Surrogate-model predictions

{"compound": "orthorhombic IrGe(101)/hexagonal Co(0001)", "method": "ML-predicted r2SCAN+rVV10", "work of separation W_sep [J/m^2]": 3.8}
{"compound": "tetragonal Ti2N(110)/orthorhombic BaPd(010)", "method": "ML-predicted r2SCAN+rVV10", "work of separation W_sep [J/m^2]": 1.6}